rhombohedral AgSrB₉O₁₅ (space group #161), at T = 300 K by ML-r2SCAN → tunnelling contribution as a percentage of thermal conductivity 39.5